Estimated by a model fitted to DFT

Compound	Space group	System	Functional	Complex binding energy, Si_O(-2) + N_i(-1) → Si_O–N_i(-3) [eV]
HfO2	Pca21	first-neighbour pair formed by the Si-on-O substitution and interstitial N	ML-predicted HSE06	0.18